Surrogate-model predictions for materials that may not exist (not first-principles results)

We ran ML-r2SCAN+rVV10 on the (01-1) HgNb3K3P2H4O13 surface (space group P-1, #2) (from the bulk band edges) and found that its ionisation energy is 5.82 eV. When the (11-22) PuCaCsBr6 surface (space group P-31c, #163) is calculated with ML-r2SCAN+U+rVV10, the ionisation energy is 5.65 eV. We ran ML-r2SCAN on perovskite InGdO3 (at a temperature of 300 K) and found that its k_L (no isotope scattering) is 2.40 W/(m K). When a-Si0.72Mg0.28O1.72 is calculated with ML-r2SCAN (remark: a learned potential made the glass), the predicted energy gap including band tails is 4.43 eV. When LaB3C (space group I4/mmm) is calculated with ML-HSE06, the predicted band gap is 0.00 eV. We ran ML-r2SCAN on NaBrO3 (space group P213, #198) (at a temperature of 300 K) and found that its k_L (no isotope scattering) is 1.24 W/(m K). We ran ML-r2SCAN+rVV10 on amorphous Ni97Mg3 oxynitride with 17% N (remark: a learned potential made the glass) and found that its density (d) is 5.78 g/cm^3. When the (001) surface of YAuSe2 (space group Pbcm) (from the bulk band edges) is calculated with ML-HSE06, the ionisation energy is 6.16 eV. We ran ML-r2SCAN, quasi-harmonic to first order on GaSc2O4 (space group C2/c, #15) and found that its average linear CTE at 300 K (r2SCAN) is 6.8 ×10⁻⁶ K⁻¹. When a-Al0.11Ge0.55Si0.04Te0.3 is calculated with ML-r2SCAN with HSE06's shift (remark: a learned potential made the glass; this method failed a lab check), the predicted Tauc optical gap is 0.62 eV. When AgYGe (space group P21/c, #14) is calculated with ML-PBEsol, the resistivity ρ at 300 K is 69 μΩ·cm. When Re3Y on amorphous Al2O3 with 2 O/nm² between them is calculated with ML-r2SCAN (remark: a learned potential made the glass; this method failed a lab check), the effective work function is 3.53 eV. When the In0.3125Ga0.6875As0.375P0.625–AlGaAs (Al content 43.75%) heterointerface, (001) orientation, at the in-plane lattice constant of GaAs is calculated with ML-HSE06 with spin–orbit coupling (remark: this method failed a lab check), the conduction-band offset (Al0.4375Ga0.5625As minus In0.3125Ga0.6875As0.375P0.625) is 0.31 eV. When N vacancy in Mg2BeN2 (space group I4/mmm) is calculated with ML-r2SCAN with HSE06 band edges (remark: further charges may be stable), the (0/+) donor level above the valence band is 2.44 eV. When PaMgSbO6 (space group P-31c, #163) is calculated with ML-r2SCAN, the low-frequency dielectric constant is 15.7. When the (0001) Fe7Er3B2 surface (space group P63/mmc, #194) is calculated with ML-RPBE, the RPBE-calculated carbon adsorption energy ΔE_C* is 1.25 eV. When ScCaC2O6 (space group R-3c, #167) is calculated with ML-G0W0 with spin-orbit coupling, the predicted band gap is 5.31 eV. We ran ML-r2SCAN on Sn at infinite dilution in Ca (space group Fm-3m, #225) and found that its impurity solution energy relative to its pure element is -1.48 eV. When PbTi3O7(001) [P21/m] on top of BaBiO3(20-1) [C2/m] is calculated with ML-r2SCAN+rVV10 (remark: this method failed a lab check), the W_sep is 1.40 J/m2. We ran ML-r2SCAN on the (0001) Ru2CaO6 surface (space group P-31m, #162) (from the bulk band edges) and found that its ionisation energy is 6.69 eV. When Bi2Ba4O (space group P21/m, #11) is calculated with ML-HSE06, the predicted band gap is 0.85 eV. We ran ML-r2SCAN on Ti4Cu5Ni (space group P4/mmm, #123) and found that its predicted band gap is 0.00 eV. When CuAl2 on Si(111) is calculated with ML-r2SCAN, the interface energy per unit area is 0.89 J/m2. We ran an ML model of a dielectric-dependent hybrid with spin–orbit coupling on the β-(In0.25Ga0.75)2O3–β-Al0.5In0.25Ga1.25O3 heterointerface, (001) orientation, at the in-plane lattice constant of β-Al0.5In0.25Ga1.25O3 (remark: this method failed a lab check) and found that its conduction-band offset (β-Al0.5In0.25Ga1.25O3 minus β-In0.5Ga1.5O3) is 0.50 eV.